Rough figures, taken from calculations and perturbed at random.

The approximate HSE number for the Em (3D) of Znᵢ diffusion in ordered zincblende GeSi (neutral) is about 0.55 eV.
For the Em (3D) of Co-vacancy-assisted migration of Co-site Mo in hcp cobalt, approximate r²SCAN yields about 0.74 eV.
The approximate r²SCAN migration energy along [0 0 1] for Nᵢ diffusion in ruthenium (Ru) is 1.23 eV.
Within the approximate HSE approximation, the Em (3D) for Zn-vacancy-assisted migration of Zn-site Ga in zinc telluride (ZnTe) (-1 charge state) takes the value 1.72 eV.
[approximate r²SCAN] The migration barrier at least along [0 1 1] for Zr migration by the vacancy mechanism in NiSi2 (Fm-3m, fluorite-type, on Ni's site, paired with a vacancy of Ni) (remark: In r2SCAN the search met a form with two or more host atoms on other elements' sites, 2.4 eV under the path's top; The r2SCAN search in 96 sites also met a path whose top is at only about 3.2 eV) is about 3.46 eV.
The approximate r²SCAN prediction for the Em (3D) of Arᵢ diffusion in wurtzite beryllium oxide (neutral) is 1.19 eV.
The Em (3D) that approximate HSE assigns to Fᵢ diffusion in zincblende zinc sulfide (-1 charge state) is 1.42 eV.
